Ho4Ta2InCo2Au2 (space group I4/mmm) by ML-r2SCAN → fraction of daylight transmitted by a 10-nm-thick film 24.4 %
VNi2Os2 (space group C2/m) by ML-r2SCAN → smallest intraband plasma frequency 3.59 eV
YIn3Se6 (space group Cmcm) by ML-r²SCAN+rVV10 → elastic constant C66 19.2 GPa
Mn2Cu9Ti (space group P4/mmm) by ML-r2SCAN → mean atomic volume 12.4 Å^3/atom
SrRuAl2 (space group Pnma) by ML-r2SCAN → maximum plasma frequency 2.52 eV
MgGa2ZrN4 (space group I-42m), (001) surface by ML-r2SCAN → occupied surface-state energy relative to the VBM 0.248 eV
CuAu(101) on GeO2(100) (rutile structure) by ML-r²SCAN+rVV10 → interface distance d_int 2.29 Å
V3Os4Al (space group Im-3m) by ML-r2SCAN → average interband ε₂ between 800 and 2500 nm 26.5
Al5CoIr2 (space group P-4m2) by ML-r2SCAN → resistivity × MFP along the best axis 18.6 ×10⁻¹⁶ Ω m²
Y2VSe (space group Pmmn) by ML-r2SCAN → spectral extent of optical hyperbolicity 0.000 eV
Te17H14ClN3O4 (space group C2/c) by ML-r²SCAN + spin-orbit coupling → band gap E_g including spin-orbit coupling (r2SCAN) 0.89 eV
Na2Sr(CO3)2 (space group R-3m) by ML-r²SCAN shifted to the HSE06 gap → Abbe's number 65